Estimated by a model fitted to DFT

{"formula": "orthorhombic Si2N2O", "case": "Fe interstitial, q = +3", "xc": "ML-HSE06", "migration barrier [eV]": 0.63}
{"formula": "rhombohedral perovskite LaAlO3", "case": "complex of beryllium in place of one lanthanum atom and magnesium substituting for aluminum", "xc": "estimated HSE06", "binding energy of the neutral pair [eV]": 1.04}
{"formula": "monoclinic ZrO2", "sg": "P21/c", "case": "substitutional Mn on the Zr site adjacent to the N interstitial", "xc": "estimated HSE06", "pair binding energy for a Fermi level at mid-gap [eV]": 1.16}
{"formula": "wurtzite AlN", "case": "Se_N-Zn_Al pair", "xc": "estimated HSE06", "pair binding energy (Se_N(+3) + Zn_Al(+1) → Se_N–Zn_Al(+4)) [eV]": 1.75}
{"formula": "rutile GeO2", "sg": "P42/mnm", "case": "complex of substitutional Ga on the Ge site and K substituting for Ge at nearest-neighbour separation", "xc": "surrogate HSE06", "remark": "shallow levels aren't counted", "position of the +1/0 level above the VBM [eV]": 0.56}
{"formula": "o-HfO2", "sg": "Pca21", "case": "F at an interstitial site and the Na_i defect on neighbouring sites", "xc": "estimated HSE06", "remark": "shallow levels aren't counted", "transition level above valence band (+1/0) [eV]": 1.05}
{"formula": "SiC", "case": "mobile interstitial In in charge state +1, 4H", "xc": "surrogate r2SCAN", "hopping barrier for long-range diffusion [eV]": 2.22}
{"formula": "wurtzite GaN", "sg": "P63mc", "case": "interstitial Cu next to interstitial Ga", "xc": "ML-estimated HSE06", "remark": "shallow levels aren't counted", "transition level above valence band (+4/+2) [eV]": 1.19}
{"formula": "zinc-blende ZnTe", "case": "C_Te bound to a nearest-neighbour Te vacancy with charge -2", "xc": "ML-predicted HSE06", "hopping barrier for long-range diffusion [eV]": 2.16}
{"formula": "β-Ga2O3", "case": "B on Ga's site next to Zr on Ga's site", "xc": "ML-estimated HSE06", "remark": "shallow levels aren't counted", "location of ε(+2/+1) above the valence band edge [eV]": 0.29}
{"formula": "bulk 2H-WSe2", "case": "interstitial Fe [0]", "xc": "ML-r2SCAN", "migration barrier [eV]": 1.06}
{"formula": "zinc-blende SiGe", "sg": "F-43m", "case": "As on Si's site next to F on Ge's site, an ordered alloy", "xc": "ML-estimated HSE06", "remark": "shallow levels aren't counted", "0/-1 ionization level above the VBM [eV]": 0.98}
{"formula": "2H-WS2", "sg": "P63/mmc", "case": "As substituting for W and the Li interstitial on neighbouring sites", "xc": "ML-estimated HSE06", "binding energy (positive if they attract) (between neutral defects) [eV]": 1.96}
{"formula": "wurtzite ZnO", "case": "complex of an Ag_Zn substitution and a missing Zn atom", "xc": "ML-HSE06", "remark": "shallow levels aren't counted", "transition level above valence band (+1/0) [eV]": 0.39}
{"formula": "In2O3", "case": "H on interstitial sites in the +1 charge state, bixbyite", "xc": "ML-estimated r2SCAN", "migration energy [eV]": 0.84}
{"formula": "c-Si", "case": "Al at a site normally held by Si as a nearest neighbour of the Mn interstitial", "xc": "estimated HSE06", "binding energy (positive if they attract) (Al_Si(-1) + Mn_i(+1) → Al_Si–Mn_i(0)) [eV]": 0.73}